CoNa₆S₄ [P6₃mc], (101̄3) surface plane, from the bulk band edges / ML-r2SCAN meta-GGA / IP: 3.3 eV